Wherever a method is named below, the value is a machine-learned estimate of what it would give, not a calculation or measurement. Some random noise has been added.

Using estimated HSE06, we find that the total association energy (energy released when the vacancy and all dopants come together, all species neutral) for a dopant-vacancy complex of composition SiBe2V in Ge (Fd-3m) is 1.0 eV.
As for the Mo(110)/bixbyite-type Sc2O3(110) interface after the addition of a sheet density of 1.3e15 S atoms per cm² (remark: this method failed a lab check: a work of adhesion's change between two substrates), the relaxed interfacial work of separation with estimated r2SCAN+rVV10 comes out at about 0.59 J/m2.
As for a vacant Mo site adjacent to Na at a site normally held by Mo in bulk 2H-MoS2, the neutral-pair binding energy with estimated HSE06 comes out at 0.7 eV.
The estimated HSE06 result for the pair binding energy (energy of the isolated neutral defects minus that of the neutral pair) of the Ca_Si substitutional defect in the first coordination shell of an interstitial Ti atom in silicon is 2.6 eV.
For a single As2Te2V defect in germanium (remark: all defects neutral), the overall binding energy expected from estimated HSE06 is 7.9 eV.
The entry for the 1NN complex of the Te-on-S substitution with a single Zr interstitial in WS2 (P63/mmc) (remark: all defects neutral) records the estimated HSE06 pair binding energy as about 0.1 eV.
At the estimated r2SCAN level, the segregation energy (energy change on moving the dopant from inside the semiconductor to its most stable interface site) for the Sn/Si(110) heterointerface hosting interstitial N (remark: an idealized interface) is -1.3 eV.
[estimated r2SCAN] The relaxed work of separation (cost per unit area of detaching the film, with the impurity on the more favourable face) for an overlayer of Pd(111) on OsO2(110) (rutile structure) with F at 5.0 atoms per nm² at the buried interface (remark: not checked against measurements) is 1.1 J/m².
Estimated HSE06 predicts the neutral complex binding energy for ZnO (P63mc) with As occupying one Zn site sitting right next to interstitial Cl to be 3.5 eV.
What does estimated r2SCAN give for the energy of segregation (dopant at the optimal interface site minus dopant in the semiconductor) of S substituting for Ge at the interface of Ag on Ge(111) (remark: an idealized interface)? -2.03 eV.
The estimated HSE06 value of the full dissociation energy (cost of separating the cluster into a vacancy and individual dopants, all neutral) for the AlPV cluster in silicon is about 3.1 eV.
